Every entry in this file is a machine-learned estimate of what the listed functional would return, not a calculated or measured result. Some random noise has been added.

Within the surrogate r2SCAN approximation, the segregation energy for Te substituting for Si at the ScSi/Si(111) interface (remark: an idealized interface) takes the value -2.1 eV.
In the case of the defect in germanium made by adding a single O interstitial to a vacancy decorated with two S on adjacent substitutional sites, the sequential binding energy (energy with which the preformed neutral cluster holds one further neutral interstitial) from surrogate HSE06 is 1.8 eV.
System: interstitial W at the Si(111) face beneath a layer of Re (remark: an idealized interface); functional: surrogate r2SCAN; segregation energy: -2.66 eV.
The value we adopt for the surrogate r2SCAN+rVV10 relaxed work of adhesion of the RuAl(110)/spinel-type MgAl2O4(001) interface after the addition of 0.15 ML of H (remark: this method failed a lab check: a work of adhesion's change between two substrates) is 0.7 J/m².
For the Au_i defect at the junction of Zn and SiGe(001) (remark: an idealized interface), the surrogate r2SCAN energy of segregation (dopant at the optimal interface site minus dopant in the semiconductor) is -3.1 eV.
The surrogate r2SCAN data give the relaxed separation energy per unit area for Nb(110) deposited over S at a coverage of 1.06 ML on PtCoO2(01-12) (delafossite structure) (remark: not checked against measurements) as 0.3 J/m2.
In the surrogate HSE06 description of the nearest-neighbour pair of Zn substituting for N and a single vanadium atom replacing Si in Si2N2O, the defect binding energy (pair and separate parts all uncharged, positive means bound) is 5.3 eV.
With the surrogate HSE06 functional, the binding energy for a pair of adjacent defects in SiGe, ordered as zinc blende (the real alloy is random) comprising the V_Si defect and Co substituting for Si (remark: all defects neutral) works out to 0.7 eV.
Based on surrogate r2SCAN+rVV10, the relaxed separation work for the AgMg(110)/α-MoB-type MoB(112) interface with N at 3.2 atoms per nm² (remark: this method has passed no lab check, and failed one on pairs that react) is estimated at about 2.2 J/m².
Surrogate HSE06 puts the binding energy (energy released when two neutral defects form a neutral pair) for a defect pair in SiGe, ordered as zinc blende (the real alloy is random) with the Ta_i defect next to one P atom in place of a host Ge atom at 0.57 eV.
Density functional theory with surrogate r2SCAN puts the interfacial segregation energy for B on the Si sublattice at the boundary between Si(001) and a film of Ba (remark: an idealized interface) at -0.60 eV.
Note on a film of Ru(0001) on Sr-ended orthorhombic perovskite-type SrSnO3(010) with H impurities at 1.3e15 cm⁻² at the interface (remark: not checked against measurements): work of separation (relaxed separated slabs minus the joined interface, per unit area, with the impurity on its preferred side) with surrogate r2SCAN is about 0.62 J/m2.
At the surrogate HSE06 level, the pairwise binding energy for one vanadium atom in place of a host W atom directly beside a single W interstitial in bulk 2H-WS2 (remark: all defects neutral) is 1.84 eV.
Surrogate HSE06 predicts the neutral-state binding energy for a defect pair in Ge with Sr on the Ge sublattice next to a substitutional Al atom to be 0.8 eV.
